Machine-learning estimates, not calculations

| Compound | Symmetry | System | Theory | Migration barrier [eV] |
|---|---|---|---|---|
| SiC | F-43m | Cd migration by the vacancy mechanism, 3C, on C's site, paired with a vacancy of C, charge 0 | ML-predicted HSE | 5.83 |
| ZnSe | F$\bar{4}$3m, no. 216 | Zr$_{\mathrm{i}}$ diffusion, zinc-blende, q = +2 | estimated HSE | 1.38 |
| ZnS | F-43m | Co migration by the interstitial mechanism, zinc-blende, charge +3 | ML-predicted HSE | 1.06 |
| Ge | Fd-3m | W migration by the interstitial mechanism, diamond-cubic, charge +2 | estimated r²SCAN | 1.08 |
| MoS$_2$ | P6$_3$/mmc, no. 194 | W$_{\mathrm{i}}$ diffusion, bulk 2H, q = +2 | ML-r²SCAN | 1.31 |
| ZrO$_2$ | P4$_2$/nmc, no. 137 | zirconium-vacancy-assisted migration of zirconium-site hafnium, tetragonal, q = -4 | surrogate r²SCAN | 3.36 |
| CaF2 | Fm-3m | B migration by the vacancy mechanism, fluorite-type, on Ca's site, paired with a vacancy of Ca, charge -1 | ML-estimated r²SCAN | 1.5 |
| Si | Fd$\bar{3}$m, no. 227 | Re$_{\mathrm{i}}$ diffusion, diamond-cubic, q = -1 | estimated HSE | 1.57 |